Estimated by a model fitted to DFT

Crystal	Theory	Remark	Work of separation [J m⁻²]
rhombohedral LaCuO3 (11-20)/orthorhombic BaNb2O6 (010) stack	ML-predicted r2SCAN+rVV10	this method failed a lab check: work of separation	1.4
cubic Au (110)/cubic NbC (100) stack	ML-predicted r2SCAN+rVV10	-	1.8
ReO3 (110) covered by In (101)	ML-predicted r2SCAN+rVV10	this method has passed no lab check, and failed one on pairs that react	0.8
orthorhombic LaRh (010)/cubic SrSe (100) stack	ML-predicted r2SCAN+rVV10	this method failed a lab check: work of separation	0.6
P63/mmc Mo2GaC(0001) on P-3m1 BaMg2P2(0001)	ML-predicted r2SCAN+rVV10	this method failed a lab check: work of separation	2.2
I4/mcm Ta2Si(101) on P63/mmc Hf(10-10)	ML-predicted r2SCAN+rVV10	-	4.1
P-421c Pd4S(100) on Fm-3m NaCl(110)	ML-predicted r2SCAN+rVV10	this method failed a lab check: work of separation	0.8
trigonal ZrTe2 (0001)/cubic Pd3Sn (100) stack	ML-predicted r2SCAN+rVV10	-	1.6
tetragonal BaO2 (001)/cubic ZnS (100) stack	ML-predicted r2SCAN+rVV10	-	0.7
tetragonal Ta2B (101)/trigonal SrMg2Bi2 (10-11) stack	ML-predicted r2SCAN+rVV10	this method failed a lab check: work of separation	2
cubic Pt (111)/monoclinic BaO2H2 (001) stack	ML-predicted r2SCAN+rVV10	this method failed a lab check: work of separation	0.9
orthorhombic CuSe2 (001)/orthorhombic InS (101) stack	ML-predicted r2SCAN+rVV10	this method failed a lab check: work of separation	0.5
cubic Rb2PtCl6 (110)/cubic Ge (110) stack	ML-predicted r2SCAN+rVV10	-	0.6
Sr(001) on NbC(110) (rock salt structure)	ML-predicted r2SCAN+rVV10	this method has passed no lab check, and failed one on pairs that react	2.4
cubic LiF (100)/monoclinic BiVO4 (010) stack	ML-predicted r2SCAN+rVV10	-	0.3
rhombohedral Sr2NI (10-14)/rhombohedral RbLaSe2 (0001) stack	ML-predicted r2SCAN+rVV10	-	0.2
tetragonal Zr5Te4 (100)/cubic Ir2P (110) stack	ML-predicted r2SCAN+rVV10	-	1.7
Ag(111) on NaTaO3(120) (orthorhombic perovskite structure)	ML-predicted r2SCAN+rVV10	this method failed a lab check: a work of adhesion's change between two substrates	0.5
P4/nmm TaMoN(001) on Cc Cu2SiSe3(010)	ML-predicted r2SCAN+rVV10	this method failed a lab check: work of separation	1.1
tetragonal TiGa3 (001)/orthorhombic SrCO3 (101) stack	ML-predicted r2SCAN+rVV10	this method failed a lab check: work of separation	0.7
orthorhombic Ni2Si (001)/rhombohedral ZnSnF6 (01-12) stack	ML-predicted r2SCAN+rVV10	this method failed a lab check: work of separation	0.7
P6/mmm YSi2(10-10) on P63mc MoN(10-10)	ML-predicted r2SCAN+rVV10	-	2.7
hexagonal NbSe2 (0001)/trigonal CaMg2Sb2 (0001) stack	ML-predicted r2SCAN+rVV10	this method failed a lab check: work of separation	0.7
LaScO3 (010) covered by NiAl (110)	ML-predicted r2SCAN+rVV10	this method failed a lab check: a work of adhesion's change between two substrates	1.5